Estimated by a model fitted to DFT

Q: What does surrogate r2SCAN+rVV10 give for the tetragonal Pt3Ge (101)/cubic TbAs (100) interface?
A: The work of separation is 2.2 J/m^2.

Q: What does surrogate r2SCAN+rVV10 give for the tetragonal NbP (001)/cubic Ag (100) interface?
A: The work of separation is 2.9 J/m^2.

Task: estimate the surrogate r2SCAN+rVV10 result for Cmcm SrSn(111) on I4/mmm NbGa3(112).
Answer: work of separation 1.6 J/m^2

Task: estimate the surrogate r2SCAN+rVV10 result for the tetragonal NbIr (101)/orthorhombic Sn2S3 (001) interface (remark: this method failed a lab check: work of separation).
Answer: work of separation 2.1 J/m^2